Predictions of a model fitted to DFT for possibly hypothetical materials (not simulated directly)

With ML-r2SCAN, we obtain for Ge3Pd2Zr3 [P-62m] a ρ of 8.18 g/cc. With ML-DD-r2SCANH, we obtain for AlRhS6SbSc [Pnma] a DD-r2SCANH minimum direct gap minus fundamental gap of 0.036 eV. With ML-r2SCAN, we obtain for Ga2Rh2Ti [P-3m1] (remark: probably metallic, and in good metals electrons carry most of the heat) a minimum phonon thermal conductivity of 0.89 W/(m K). Calculations on CaGa2S4 [Fddd] with ML-r2SCAN yield a highest longitudinal-optic (LO) polar mode frequency of 408 1/cm.